These calculated values have been blurred a little, so none is exact.

Note on a pair made of F at the O position and Zr at the Y position (FO–ZrY) in cubic Y2O3: binding energy ((F_O-Zr_Y)[1+] formed from F_O[0] + Zr_Y[1+], energy released on pairing) with approximate PBE0 is about 0.03 eV.
Using approximate r²SCAN+rVV10 with HSE06 band edges, we find that the conduction-band offset (SrMoO4 minus As2Te3) for tetragonal SrMoO4 (001)/monoclinic As2Te3 (001) is about 0.90 eV.
Evaluating the (0/1−) defect level above the top of the valence band for a pair made of C at the S position and a missing Mo atom (CS–VMo) in molybdenite (MoS2) (P63/mmc) (remark: C_S–v_Mo can rearrange into a lower defect) with approximate HSE06 gives about 0.2 eV.
Approximate r²SCAN+rVV10 with HSE06 band edges | monoclinic PbTi3O7 (100)/monoclinic Sr2B2O5 (001) | valence-band offset (PbTi3O7 minus Sr2B2O5) | 1.12 eV
With exchange and correlation described by approximate r2SCAN, the barrier to long-range migration in three dimensions for Ca_i migration in zinc-blende BN (q = +2) (remark: In r2SCAN a form with the displaced host atom further from the guest, or the host further rearranged, lies up to 0.3 eV below the lowest compact form) is about 2.28 eV.
The entry for a pair made of F at the C position and N at the C position (FC–NC) in 4H-SiC (remark: F_C–N_C(+4) may not be converged) records the approximate HSE06 metastable (4+/3+) defect level below the bottom of the conduction band as about 2.00 eV.
